At the ML-DFT-r2SCAN level, platinum in titanium at 600 K shows a grain-boundary segregation free energy ΔG_seg of -0.4 eV.

At the ML-DFT-r2SCAN level, vanadium in titanium at 500 K shows a grain-boundary segregation free energy ΔG_seg of -0.2 eV.

At the ML-DFT-r2SCAN level, Ca in hcp Co at 400 K shows a grain-boundary segregation free energy ΔG_seg of -1.4 eV.

According to ML-DFT-r2SCAN, Zr in Co at 800 K has a grain-boundary segregation free energy ΔG_seg of -1.0 eV.

At the ML-DFT-r2SCAN level, magnesium in molybdenum at 600 K shows a grain-boundary segregation free energy ΔG_seg of -0.5 eV.

According to ML-DFT-r2SCAN, scandium in titanium at 500 K has a grain-boundary segregation free energy ΔG_seg of -0.1 eV.

At the ML-DFT-r2SCAN level, arsenic in rhodium at 750 K shows a grain-boundary segregation free energy ΔG_seg of -0.9 eV.

According to ML-DFT-r2SCAN, scandium in gold at 700 K has a grain-boundary segregation free energy ΔG_seg of -0.1 eV.

According to ML-DFT-r2SCAN, yttrium in silver at 900 K has a grain-boundary segregation free energy ΔG_seg of -0.4 eV.

According to ML-DFT-r2SCAN, carbon in cobalt at 550 K has a grain-boundary segregation free energy ΔG_seg of -0.7 eV.

At the ML-DFT-r2SCAN level, Zn in W at 400 K shows a grain-boundary segregation free energy ΔG_seg of -0.9 eV.

At the ML-DFT-r2SCAN level, iodine in platinum at 700 K shows a grain-boundary segregation free energy ΔG_seg of -1.0 eV.

At the ML-DFT-r2SCAN level, palladium in aluminum at 500 K shows a grain-boundary segregation free energy ΔG_seg of -0.4 eV.

According to ML-DFT-r2SCAN, C in Pd at 650 K has a grain-boundary segregation free energy ΔG_seg of -0.2 eV.

At the ML-DFT-r2SCAN level, Ni in Mo at 800 K shows a grain-boundary segregation free energy ΔG_seg of -1.2 eV.

At the ML-DFT-r2SCAN level, H in Cu at 750 K shows a grain-boundary segregation free energy ΔG_seg of -0.2 eV.

According to ML-DFT-r2SCAN, tellurium in ruthenium at 500 K has a grain-boundary segregation free energy ΔG_seg of -1.0 eV.

At the ML-DFT-r2SCAN level, hydrogen in tantalum at 800 K shows a grain-boundary segregation free energy ΔG_seg of -0.6 eV.

At the ML-DFT-r2SCAN level, vanadium in aluminum at 450 K shows a grain-boundary segregation free energy ΔG_seg of -0.2 eV.

According to ML-DFT-r2SCAN, Mg in Ti at 450 K has a grain-boundary segregation free energy ΔG_seg of -0.2 eV.

According to ML-DFT-r2SCAN, potassium in tungsten at 750 K has a grain-boundary segregation free energy ΔG_seg of -2.7 eV.

At the ML-DFT-r2SCAN level, germanium in tungsten at 550 K shows a grain-boundary segregation free energy ΔG_seg of -1.5 eV.

At the ML-DFT-r2SCAN level, tin in copper at 400 K shows a grain-boundary segregation free energy ΔG_seg of -0.6 eV.

According to ML-DFT-r2SCAN, chlorine in tantalum at 850 K has a grain-boundary segregation free energy ΔG_seg of -1.9 eV.

At the ML-DFT-r2SCAN level, magnesium in copper at 600 K shows a grain-boundary segregation free energy ΔG_seg of -0.5 eV.

At the ML-DFT-r2SCAN level, zinc in aluminum at 450 K shows a grain-boundary segregation free energy ΔG_seg of -0.2 eV.

According to ML-DFT-r2SCAN, indium in rhodium at 650 K has a grain-boundary segregation free energy ΔG_seg of -0.5 eV.

At the ML-DFT-r2SCAN level, nickel in tantalum at 900 K shows a grain-boundary segregation free energy ΔG_seg of -1.3 eV.

According to ML-DFT-r2SCAN, indium in platinum at 450 K has a grain-boundary segregation free energy ΔG_seg of -0.2 eV.

According to ML-DFT-r2SCAN, bismuth in nickel at 500 K has a grain-boundary segregation free energy ΔG_seg of -1.2 eV.

At the ML-DFT-r2SCAN level, bromine in gold at 850 K shows a grain-boundary segregation free energy ΔG_seg of -0.5 eV.

At the ML-DFT-r2SCAN level, potassium in ruthenium at 900 K shows a grain-boundary segregation free energy ΔG_seg of -1.7 eV.